Output of a DFT surrogate (not first-principles results)

According to ML-DD-r2SCANH with spin-orbit coupling, Cs4TaSn3Br3F12 (Cm, no. 8) has an estimated band gap of 5.6 eV. According to ML-r2SCAN, amorphous SiO2/HfO2 with an oxide layer of 75% Ag and 25% Ti (remark: a learned potential made the glass; this method failed a lab check; the HfO2 is largely crystalline) has a threshold shift of -0.86 V. According to ML-r2SCAN+rVV10, a Hg5Te4Se(1 2 1) slab (Imm2, no. 44) has a surface energy of 0.3 J/m². At the ML-r2SCAN+rVV10 level, K2TcBr6 (Fm-3m, no. 225) shows a hole mass of 1.7 m_e. According to ML-r2SCAN, SnTaSe2 (P6_3/mmc, no. 194) has a bulk modulus of 68 GPa. According to ML-r2SCAN, a dilute Ga impurity in beta-Co has a heat of solution from its element of -0.5 eV. At the ML-HSE06 level, the (010) surface of HgBe4I10 (P1) (from the bulk band edges) shows an ionization energy of 6.9 eV. According to ML-r2SCAN, RbSrBiHfO6 (F-43m, no. 216) has an electronic permittivity by r2SCAN of 4.6. According to ML-r2SCAN+rVV10, an InAl2Sb3(1 0 0) slab (P-4m2, no. 115) has a surface energy of 0.7 J/m². According to ML-r2SCAN, Mn3Cr2Se5S5 (Pmn2_1, no. 31) has a bulk modulus of 45 GPa. At the ML-HSE06+D3 level, Y2W2Cu5 (C2/m, no. 12) shows an estimated band gap of 0.0 eV. According to ML-r2SCAN+rVV10, amorphous SiS3 (remark: a learned potential made the glass) has a formation energy of -0.5 eV/atom. At the ML-r2SCAN+rVV10 level, Sr2YAlSe5 (Cmc21) shows a bulk modulus of 44 GPa. At the ML model of a dielectric-dependent hybrid + SOC level, the Ca0.5Sr0.5ZrO3/PbTi0.5Hf0.5O3 heterojunction on a (001) LaScO3 substrate (remark: this method failed a lab check) shows an electron barrier from the first layer into the second of -1.4 eV. At the ML-r2SCAN level, amorphous As94B6 oxynitride with 45% N (remark: a learned potential made the glass) shows a static dielectric constant of 11. According to ML-HSE06, Si at the C position (Si_C) in C2H4O2 (Pna2_1, no. 33) (remark: further charges may be stable) has a transition level above valence band (0/-1) of 6.1 eV.